Surrogate-model predictions for possibly hypothetical materials:

ML-r²SCAN+rVV10 run on double-layer LiPH2O2 (remark: this method failed a lab check) finished: work of separation = 0.153 J/m²
ML-r²SCAN+rVV10 run on bilayer Sb2TeS2 (remark: this method failed a lab check) finished: work of separation = 0.298 J/m²
ML-r²SCAN+rVV10 run on bilayer Ta2Te3 (remark: this method failed a lab check) finished: work of separation = 0.352 J/m²
ML-r²SCAN+rVV10 run on double-layer Ga2Te5 (remark: this method failed a lab check) finished: work of separation = 0.280 J/m²
ML-r²SCAN+rVV10 run on double-layer AlGeTe (remark: this method failed a lab check) finished: work of separation = 0.241 J/m²
ML-r²SCAN+rVV10 run on double-layer MnSe2 (remark: this method failed a lab check) finished: work of separation = 0.316 J/m²
ML-r²SCAN+rVV10 run on double-layer SrBi2O4 (remark: this method failed a lab check) finished: work of separation = 0.353 J/m²
ML-r²SCAN+rVV10 run on bilayer TaLiP2S6 (remark: this method failed a lab check) finished: work of separation = 0.238 J/m²
ML-r²SCAN+rVV10 run on bilayer Sr2CuO2Br2 (remark: this method failed a lab check) finished: work of separation = 0.297 J/m²
ML-r²SCAN+rVV10 run on double-layer KC2H3O3 (remark: this method failed a lab check) finished: work of separation = 0.223 J/m²
ML-r²SCAN+rVV10 run on double-layer AcAgBi2Te6 (remark: this method failed a lab check) finished: work of separation = 0.358 J/m²
ML-r²SCAN+rVV10 run on double-layer NaTaCl6 (remark: this method failed a lab check) finished: work of separation = 0.217 J/m²
ML-r²SCAN+rVV10 run on bilayer CrO3 (remark: this method failed a lab check) finished: work of separation = 0.283 J/m²
ML-r²SCAN+rVV10 run on double-layer TiNbSe4 (remark: this method failed a lab check) finished: work of separation = 0.356 J/m²
ML-r²SCAN+rVV10 run on double-layer Sr(OH)2 (remark: this method failed a lab check) finished: work of separation = 0.477 J/m²
ML-r²SCAN+rVV10 run on bilayer ScCl3 (remark: this method failed a lab check) finished: work of separation = 0.162 J/m²
ML-r²SCAN+rVV10 run on bilayer CrBr3 (remark: this method failed a lab check) finished: work of separation = 0.202 J/m²
ML-r²SCAN+rVV10 run on double-layer CrTe3 (remark: this method failed a lab check) finished: work of separation = 0.417 J/m²
ML-r²SCAN+rVV10 run on double-layer SnAs2 (remark: this method failed a lab check) finished: work of separation = 0.350 J/m²
ML-r²SCAN+rVV10 run on double-layer Co3Se2O6I2 (remark: this method failed a lab check) finished: work of separation = 0.279 J/m²
ML-r²SCAN+rVV10 run on bilayer SrMgP2S6 (remark: this method failed a lab check) finished: work of separation = 0.227 J/m²
ML-r²SCAN+rVV10 run on double-layer ThNBr (remark: this method failed a lab check) finished: work of separation = 0.368 J/m²
ML-r²SCAN+rVV10 run on bilayer VCl3 (remark: this method failed a lab check) finished: work of separation = 0.199 J/m²
ML-r²SCAN+rVV10 run on bilayer NiGa2S4 (remark: this method failed a lab check) finished: work of separation = 0.271 J/m²
ML-r²SCAN+rVV10 run on double-layer HgAl2Te4 (remark: this method failed a lab check) finished: work of separation = 0.268 J/m²
ML-r²SCAN+rVV10 run on double-layer NbFeS4 (remark: this method failed a lab check) finished: work of separation = 0.353 J/m²
ML-r²SCAN+rVV10 run on double-layer GaNH3F3 (remark: this method failed a lab check) finished: work of separation = 0.538 J/m²
ML-r²SCAN+rVV10 run on double-layer OsP2 (remark: this method failed a lab check) finished: work of separation = 0.429 J/m²
ML-r²SCAN+rVV10 run on bilayer Sb2Te2O (remark: this method failed a lab check) finished: work of separation = 0.322 J/m²
ML-r²SCAN+rVV10 run on double-layer LuOI (remark: this method failed a lab check) finished: work of separation = 0.265 J/m²
ML-r²SCAN+rVV10 run on double-layer TaPtTe5 (remark: this method failed a lab check) finished: work of separation = 0.348 J/m²
ML-r²SCAN+rVV10 run on double-layer AgGaP2Se6 (remark: this method failed a lab check) finished: work of separation = 0.266 J/m²